Estimates for ideal, clean interfaces

Formula  Functional  Remark  Result
PbFCl-type LaSF(101) with a rhombohedral NaLuS2(10-14) overlayer  estimated r2SCAN+rVV10  -  ideal work of separation (W_sep) 1.07 J m⁻²
rhombohedral NaLuS2(0001) with a trigonal SiTe2(10-10) overlayer  estimated r2SCAN+rVV10  this method failed a lab check: work of separation  ideal work of separation (W_sep) 0.41 J m⁻²
orthorhombic MgSiN2(100) with an orthorhombic AlGaN2(010) [wurtzite (10-10)] overlayer  estimated r2SCAN+rVV10  -  ideal work of separation (W_sep) 4.06 J m⁻²
hexagonal CaAgAs(0001) with a cubic Ir(111) overlayer  estimated r2SCAN+rVV10  this method failed a lab check: work of separation  ideal work of separation (W_sep) 1.84 J m⁻²
hexagonal NiSb(0001) with an orthorhombic W2C(101) overlayer  estimated r2SCAN+rVV10  -  ideal work of separation (W_sep) 4.21 J m⁻²
Pnma PtSi(101) on Pnma Co2Si(101)  estimated r2SCAN+rVV10  -  ideal work of separation (W_sep) 4.28 J m⁻²
TiN(001)/MgB-ended MgB2(10−14) (aluminium diboride type)  estimated r2SCAN+rVV10  this method has passed no lab check, and failed one on pairs that react  separation work 1.56 J m⁻²
hexagonal YCu5(11-21) with a hexagonal Hf(0001) overlayer  estimated r2SCAN+rVV10  -  ideal work of separation (W_sep) 3.54 J m⁻²